Estimates for ideal, clean interfaces

α-W(110)/Ni$_3$S$_2$(01-12) stack; ML-estimated r²SCAN+rVV10; work of separation: 3.76 J/m²
ZnSnF$_6$(01-12)/hexagonal GaN(11-20) stack; ML-estimated r²SCAN+rVV10; work of separation: 1.5 J/m²
CaZrO$_3$(010)/CeO$_2$(110) stack; ML-estimated r²SCAN+rVV10; work of separation: 1.56 J/m²
TiO$_2$(112) (I4$_1$/amd)/Y$_2$MoO$_6$(100) stack; ML-estimated r²SCAN+rVV10; work of separation: 1.52 J/m²
Ca$_4$P$_2$O(001)/ZnF$_2$(100) stack; ML-estimated r²SCAN+rVV10; work of separation: 1.44 J/m²
ZrC(100)/hexagonal GaN(10-10) stack; ML-estimated r²SCAN+rVV10 (remark: this method failed a lab check: work of separation); work of separation: 1.92 J/m²
YRh$_2$(110)/YMg(100) stack; ML-estimated r²SCAN+rVV10; work of separation: 3.82 J/m²
Bi(0001) on TiSi-ended Ti5Si3(10−11) (Mn5Si3 structure); ML-estimated r²SCAN+rVV10 (remark: this method has passed no lab check, and failed one on pairs that react); work of separation: 1.31 J/m²
Bi$_{12}$SiO$_{20}$(100)/Sr$_3$SiO(010) stack; ML-estimated r²SCAN+rVV10; work of separation: 1.63 J/m²
I4/mmm MoSi2(001) on Fm-3m LaMg3(111); ML-estimated r²SCAN+rVV10; work of separation: 2.91 J/m²
Ru(10-11)/Pd(110) stack; ML-estimated r²SCAN+rVV10; work of separation: 4.24 J/m²
Mg$_2$Ge(110)/cubic C(110) stack; ML-estimated r²SCAN+rVV10; work of separation: 2.63 J/m²